Machine-learning estimates, not calculations

| formula | symmetry | system | functional | result |
|---|---|---|---|---|
| zinc-blende GaAs | F-43m | nearest-neighbor pair of strontium substituting for gallium and chlorine substituting for arsenic | ML-estimated HSE06 | neutral complex dissociation energy 2.06 eV |
| α-Al2O3 | - | nearest-neighbor pair of a N_i interstitial and zinc at an aluminum site | ML-estimated HSE06 | binding energy in the neutral charge state 2.55 eV |
| α-quartz SiO2 | P3221 | B on Si's site next to interstitial O | ML-estimated HSE06 | binding energy with the Fermi level at mid-gap 0.64 eV |
| monoclinic HfO2 | P21/c | P on O's site next to Sr on Hf's site | ML-HSE06 | pair binding energy (P_O(+1) + Sr_Hf(-2) → P_O–Sr_Hf(-1)) 1.18 eV |
| zinc-blende GaSb | - | single Li interstitial adjacent to the Na_i defect | ML-predicted HSE06 | reaction energy gain for Li_i(+1) + Na_i(+1) + 2 e⁻ → Li_i–Na_i(0) 0.07 eV |
| β-Si3N4 | - | As_N-Nb_Si complex | ML-HSE06 | binding energy with pair and constituents neutral 0.62 eV |
| HfZrO4 | Pc | Si_O substitution beside Be on the Hf site, an ordered alloy | ML-predicted HSE06 | binding energy in the neutral charge state 6.5 eV |
| anatase TiO2 | I41/amd | Y on Ti's site next to interstitial vanadium (V, which isn't a vacancy) | surrogate hybrid DFT (HSE06) | binding energy E_b (Y_Ti′ + vanadiumᵢ× -> (Y_Ti–vanadiumᵢ)′, energy released on pairing) 0.18 eV |
| 4H-SiC | - | substitutional Ti on the Si sublattice next to interstitial C | ML-estimated HSE06 | binding energy of the 0 complex 1.17 eV |
| wurtzite AlN | P63mc | extra, interstitial nitrogen atom beside a K_Al substitution | ML-HSE06 | binding energy (positive if they attract) (between neutral defects) 2.87 eV |
| monoclinic ZrO2 | - | Cu atom occupying a Zr site paired with In in place of one Zr atom | ML-predicted HSE06 | binding energy (positive if they attract) (between neutral defects) 0.99 eV |
| antiferrodistortive SrTiO3 | - | nearest-neighbour pair of a single Fe interstitial and As substituting for Sr | surrogate HSE06 | neutral-state association energy 1.43 eV |
| crystalline InGaZnO4, with Ga and Zn ordered in rows | - | Be on In's site next to a vacancy of O | ML-HSE06 | binding energy (positive if they attract) (Be_In(-1) + v_O(+2) → Be_In–v_O(+1)) 1.45 eV |
| 2H-WS2 | P63/mmc | Zr on the W site next to a Li atom at an interstitial site | ML-predicted HSE06 | energy gain upon Zr_W(-2) + Li_i(+1) → Zr_W–Li_i(-1) 1.03 eV |
| A-La2O3 | - | one C atom in place of a host O atom and substitutional Ti on the La site side by side | ML-HSE06 | complex binding energy, C_O(+6) + Ti_La(+1) → C_O–Ti_La(+7) 0.52 eV |
| C | Fd-3m | interstitial F atom as a nearest neighbour of the Cu_i defect | surrogate HSE06 | energy gain upon Cu_i(+1) + F_i(-1) → Cu_i–F_i(0) 1.68 eV |
| wurtzite ZnO | - | Li_Zn-Cr_i pair | ML-HSE06 | binding energy (positive if they attract) (between neutral defects) 3.32 eV |
| molybdenite (MoS2) | P63/mmc | substitutional P on the S sublattice beside Hf on the Mo site | surrogate HSE06 | complex binding energy with E_F at mid-gap -0.54 eV |
| monoclinic Ga2O3 | - | 1NN complex of Mg on the Ga sublattice with C substituting for Ga | surrogate HSE06 | energy gain upon C_Ga(+2) + Mg_Ga(0) → C_Ga–Mg_Ga(+2) 0.72 eV |
| hexagonal GaN | - | nickel in place of one gallium atom paired with a N_i interstitial | surrogate HSE06 | complex binding energy for total charge -1 0.82 eV |
| bixbyite In2O3 | Ia-3 | complex of one Mo atom in place of a host In atom and Si at a site normally held by In at nearest-neighbour separation | surrogate HSE06 | charge-conserving binding energy for Mo_In(+2) + Si_In(+1) → Mo_In–Si_In(+3) -0.1 eV |
| c-BN | - | interstitial Cl atom and a single O atom replacing N on neighbouring sites | estimated HSE06 | binding energy (positive if they attract) (O_N(+1) + Cl_i(+1) → O_N–Cl_i(+2)) -0.72 eV |
| orthorhombic Si2N2O | - | nearest-neighbor pair of a Na_i interstitial and substitutional fluorine on the oxygen sublattice | ML-predicted HSE06 | binding energy (attraction positive) for F_O(+1) + Na_i(+1) → F_O–Na_i(+2) -0.76 eV |
| bixbyite Y2O3 | - | Nb on Y's site next to interstitial Li | ML-HSE06 | Fermi-level-dependent binding energy at the conduction band's bottom 0.42 eV |